Machine-learning estimates for real and hypothetical materials

We ran ML-r2SCAN+rVV10 with HSE06 band edges on monolayer SnSe supported on HfTe2 (remark: this method failed a lab check) and found that its n-type SBH is 1.4 eV.

When monolayer antimonene supported on Pb(111) is calculated with ML-r2SCAN+rVV10 with HSE06 band edges (remark: this method failed a lab check), the n-type SBH is 0.6 eV.

When monolayer WSSe (S side down) supported on TiN(100) is calculated with ML-r2SCAN+rVV10 with HSE06 band edges (remark: this method failed a lab check), the n-type SBH is 0.1 eV.

We ran ML-r2SCAN+rVV10 with HSE06 band edges on monolayer ZrS3 supported on TaC(100) (remark: this method failed a lab check) and found that its n-type SBH is 0.0 eV.

When monolayer WSSe (S side down) supported on Ir(111) is calculated with ML-r2SCAN+rVV10 with HSE06 band edges (remark: this method failed a lab check), the n-type SBH is 0.8 eV.

When monolayer phosphorene supported on Ga(010) is calculated with ML-r2SCAN+rVV10 with HSE06 band edges (remark: this method failed a lab check), the n-type SBH is 0.6 eV.

When monolayer SnSe2 supported on PtTe is calculated with ML-r2SCAN+rVV10 with HSE06 band edges (remark: this method failed a lab check), the n-type SBH is 0.2 eV.

We ran ML-r2SCAN+rVV10 with HSE06 band edges on monolayer SnS supported on NiSi2(110) (remark: this method failed a lab check) and found that its n-type SBH is 1.1 eV.

When monolayer MoSSe (S side down) on Ru(10-11) is calculated with ML-r2SCAN+rVV10 with HSE06 band edges (remark: this method failed a lab check), the n-type SBH is 0.7 eV.

We ran ML-r2SCAN+rVV10 with HSE06 band edges on monolayer SnS on ZrSiS (remark: this method failed a lab check) and found that its n-type SBH is 1.6 eV.

We ran ML-r2SCAN+rVV10 with HSE06 band edges on monolayer antimonene supported on Mg(0001) (remark: this method failed a lab check) and found that its n-type SBH is 0.7 eV.

We ran ML-r2SCAN+rVV10 with HSE06 band edges on monolayer WSi2N4 supported on Ru(0001) (remark: this method failed a lab check) and found that its n-type SBH is 1.0 eV.

We ran ML-r2SCAN+rVV10 with HSE06 band edges on monolayer SnS2 supported on VN(100) (remark: this method failed a lab check) and found that its n-type SBH is 0.1 eV.

When monolayer PdSe2 supported on Al(110) is calculated with ML-r2SCAN+rVV10 with HSE06 band edges (remark: this method failed a lab check), the n-type SBH is 0.9 eV.

We ran ML-r2SCAN+rVV10 with HSE06 band edges on monolayer SnS2 supported on VSe2 (remark: this method failed a lab check) and found that its n-type SBH is 0.3 eV.

When monolayer SnO on Pt(110) is calculated with ML-r2SCAN+rVV10 with HSE06 band edges (remark: this method failed a lab check), the n-type SBH is 2.2 eV.

When monolayer MoTe2 on AuAl2(111) is calculated with ML-r2SCAN+rVV10 with HSE06 band edges (remark: this method failed a lab check), the n-type SBH is 0.5 eV.

We ran ML-r2SCAN+rVV10 with HSE06 band edges on monolayer WS2 on IrTe2 (remark: this method failed a lab check) and found that its n-type SBH is 1.1 eV.

When monolayer PtS2 supported on Co(10-10) is calculated with ML-r2SCAN+rVV10 with HSE06 band edges (remark: this method failed a lab check), the n-type SBH is 1.3 eV.

When monolayer MoSSe (Se side down) supported on ZrSiSe is calculated with ML-r2SCAN+rVV10 with HSE06 band edges (remark: this method failed a lab check), the n-type SBH is 1.3 eV.

When monolayer BiOBr supported on Au(100) is calculated with ML-r2SCAN+rVV10 with HSE06 band edges (remark: this method failed a lab check), the n-type SBH is -0.2 eV.

When monolayer Sb2Te3 on Zn(0001) is calculated with ML-r2SCAN+rVV10 with HSE06 band edges (remark: this method failed a lab check), the n-type SBH is -0.2 eV.

We ran ML-r2SCAN+rVV10 with HSE06 band edges on monolayer h-BN supported on Sn(100) (remark: this method failed a lab check) and found that its n-type SBH is 2.8 eV.

We ran ML-r2SCAN+rVV10 with HSE06 band edges on monolayer PtS2 on Ir(111) (remark: this method failed a lab check) and found that its n-type SBH is 1.3 eV.

When monolayer Sb2Te3 supported on Mg(10-10) is calculated with ML-r2SCAN+rVV10 with HSE06 band edges (remark: this method failed a lab check), the n-type SBH is -0.4 eV.

When monolayer ZrNCl on In(101) is calculated with ML-r2SCAN+rVV10 with HSE06 band edges (remark: this method failed a lab check), the n-type SBH is 0.2 eV.

When monolayer arsenene supported on Pd(110) is calculated with ML-r2SCAN+rVV10 with HSE06 band edges (remark: this method failed a lab check), the n-type SBH is 1.0 eV.

We ran ML-r2SCAN+rVV10 with HSE06 band edges on monolayer PdSe2 supported on Fe(110) (remark: this method failed a lab check) and found that its n-type SBH is 1.1 eV.

When monolayer MoSi2N4 supported on Os(0001) is calculated with ML-r2SCAN+rVV10 with HSE06 band edges (remark: this method failed a lab check), the n-type SBH is 1.0 eV.

When monolayer ZrS2 supported on Ir(111) is calculated with ML-r2SCAN+rVV10 with HSE06 band edges (remark: this method failed a lab check), the n-type SBH is 0.7 eV.

We ran ML-r2SCAN+rVV10 with HSE06 band edges on monolayer HfS2 supported on HfTe2 (remark: this method failed a lab check) and found that its n-type SBH is 0.3 eV.

We ran ML-r2SCAN+rVV10 with HSE06 band edges on monolayer SnS2 supported on HfSiS (remark: this method failed a lab check) and found that its n-type SBH is 0.2 eV.